These calculated values have been blurred a little, so none is exact

{"formula": "monoclinic HfO2", "case": "La_Hf-Y_Hf complex", "xc": "approximate HSE06", "remark": "the host may rearrange around La_Hf–Y_Hf(0)", "neutral binding energy [eV]": 1.23}